# Properties predicted by machine learning for real and hypothetical materials (not calculations)

Hf5Ti5In2Fe4Mo4 in #123, Mo_Ti + Ti_Mo antisite pair, charge: 0 | ML-r²SCAN | E_f (close antisite pair): -0.1 eV